Formula & Symmetry & Theory & R at λ = 650 nm [%] \\
\hline
Pu3Bi3Sb & C2/m & ML-r2SCAN+rVV10 & 49 \\
hexagonal NiTePbSe & P6₃/mmc, #194 & ML-r²SCAN & 49 \\
orthorhombic RhGa₅InZn₈ & Imm2, #44 & ML-r²SCAN & 76 \\
cubic SnCo₄Ga₁₂Ti₃ & F4̄3m, #216 & ML-r²SCAN & 55 \\
orthorhombic In₂RuSc & Pnma, #62 & ML-r²SCAN & 52 \\
tetragonal PdMn₃Ge₄ & P4̄m2, #115 & ML-r²SCAN & 57 \\
orthorhombic AgPdTa & Cmcm, #63 & ML-r²SCAN & 58 \\
TaCr8V2 & C2/m & ML-r²SCAN & 56 \\
rhombohedral LaY₅CoGe₂B₄Rh₁₀ & R3m, #160 & ML-r²SCAN & 53 \\
Y3Sb2As & I4/mmm & ML-r2SCAN+rVV10 & 39 \\
monoclinic ZnMo₆V₂ & C2/m, #12 & ML-r²SCAN & 63 \\
orthorhombic OPd₂Ge & Pnma, #62 & ML-r²SCAN & 47 \\
trigonal Ag₄Cu₃Y₉Nd₆Sr₂ & P3̄m1, #164 & ML-r²SCAN & 56 \\
cubic WZnTe & F4̄3m, #216 & ML-r²SCAN & 44 \\
trigonal Sn₅NiNb₆Mg₂Ca₆ & P3m1, #156 & ML-r²SCAN & 50 \\
HfPt2Ag & Pmmn & ML-r²SCAN & 54 \\